Values estimated by a neural network (not calculations):

According to ML-r²SCAN+rVV10 with HSE06 band edges, monolayer GaSe on TiSe2 (remark: this method failed a lab check) has an electron barrier height of 2.05 eV.
According to ML-HSE06 + SOC, In₀.₄₃₇₅Al₀.₅₆₂₅As₀.₄₃₇₅P₀.₅₆₂₅/In₀.₆₈₇₅Ga₀.₃₁₂₅P (substrate: GaP(001)) (remark: this method failed a lab check) has a conduction band offset of In₀.₆₈₇₅Ga₀.₃₁₂₅P with respect to In₀.₄₃₇₅Al₀.₅₆₂₅As₀.₄₃₇₅P₀.₅₆₂₅ of 0.11 eV.
According to ML-r²SCAN+rVV10 with HSE06 band edges, tetragonal BaTiO₃(100)/CaPtF₆(01-12) has a valence band offset of BaTiO₃ with respect to CaPtF₆ of 1.30 eV.
At the ML-RPBE level, the (001) surface of Bi2Pd10Nb [Cmm2] shows a CO adsorption energy using the revised PBE functional of Hammer, Hansen and Nørskov of -1.12 eV.